Machine-learning estimates, not calculations

| Compound | Functional | Remark | Work of separation [J m-2] |
|---|---|---|---|
| HfH2(112) [I4/mmm] on top of CuI(110) [F-43m] | ML-estimated r2SCAN+rVV10 | this method failed a lab check: work of separation | 1 |
| LaSF(001) [P4/nmm] on top of OsP2(101) [Pnnm] | ML-estimated r2SCAN+rVV10 | - | 1.3 |
| BAs(100) [F-43m] on top of Ag3PS4(100) [Pmn21] | ML-estimated r2SCAN+rVV10 | - | 1.4 |
| Ba2CaWO6(101) [I4/m] on top of SnSe2(0001) [P-3m1] | ML-estimated r2SCAN+rVV10 | - | 0.5 |